| formula | space group | theory | interband ε2 (1.25 eV) |
|---|---|---|---|
| orthorhombic InPt4Y3 | Pmma, #51 | ML-r2SCAN meta-GGA | 25.4 |
| Al2Ga18Hg6Rh | P2/m | ML-r2SCAN meta-GGA | 55.5 |
| tetragonal Mn5NbTa4 | P4/mmm, #123 | ML-r2SCAN meta-GGA | 16.2 |
| hexagonal Ga3Pd2ZnZr3 | P-62m, #189 | ML-r2SCAN meta-GGA | 34.7 |
| orthorhombic Al3BeCo | Cmcm, #63 | ML-r2SCAN meta-GGA | 27.0 |
| Ti5C4N | Immm | ML-r2SCAN meta-GGA | 11.4 |
| hexagonal C2IrV4Zn | P-6m2, #187 | ML-r2SCAN meta-GGA | 43.1 |
| orthorhombic AgCa4InZn2 | Ibam, #72 | ML-r2SCAN meta-GGA | 11.5 |